Machine-learning estimates, not calculations

carborundum (SiC) (space group P63mc, no. 186), Bi_i diffusion, 4H, charge state 0; surrogate r²SCAN; migration barrier 1.89 eV